Approximate values from a learned model for real and hypothetical materials:

Formula	Space group	Method	Vibrational free energy (298 K) [meV/atom]
BiCuO3	P21/c	ML-r2SCAN	24
Y9Ag6Bi2Sb3O15	P4/nmm	ML-r2SCAN	-2
Sc11Ge10	I4/mmm	ML-r2SCAN	-16
ZnTiO3 (zinc metatitanate)	R-3	ML-r2SCAN	43
La3MgO	Pm-3m	ML-r2SCAN	-37
Cs2LiNbO4	Cmc21	ML-r2SCAN	3
Ni7Al2O10	Pmma	ML-r2SCAN+U	50
CdSnSbN	I212121	ML-r2SCAN+rVV10	-25
Rb2HgCl4	I4/mmm	ML-r2SCAN+rVV10	-72
Sc(SeO3)Cl	Pbca	ML-r2SCAN+rVV10	27
ZrAl8Zn2Ga2	Cccm	ML-r2SCAN	-9
HgC3OH4Cl2	P-1	ML-r2SCAN+rVV10	138
SrHfBi4Te2	P63/mmc	ML-r2SCAN	-78
Y2CuN2F2	I4/mmm	ML-r2SCAN	21
CoGa3As2Se2	P-4m2	ML-r2SCAN	-20
Al2Sn2O7	Fd-3m	ML-r2SCAN	54
BaGeP2	C2/c	ML-r2SCAN+rVV10	-20
Cu3FeSe4	P-43m	ML-r2SCAN	-32
PdCr2O8	P-3	ML-r2SCAN+U+rVV10	54
Sr3BiO6	R-3	ML-r2SCAN	7
Lu3(SeO3)4Cl	P-4	ML-r2SCAN	28
V7Au6	R-3m	ML-r2SCAN	-30
Li4MoO5	I4	ML-r2SCAN+U	53
CaSrSbF	P4/nmm	ML-r2SCAN	-32
Cu2Ir3O8	C2/m	ML-r2SCAN	40
AlBiO4	P21/c	ML-r2SCAN	51
Ca2Nb2Zn2Se9O6	P-1	ML-r2SCAN	-5
Sn2H3CAsO3Cl2	P-1	ML-r2SCAN+rVV10	78
GaCr5Te8	F-43m	ML-r2SCAN	-37
Ba2CaUO6	P21/c	ML-r2SCAN	7
RbIrCdH6	Cm	ML-r2SCAN+rVV10	115
LaY2V5O12	C2/m	ML-r2SCAN	40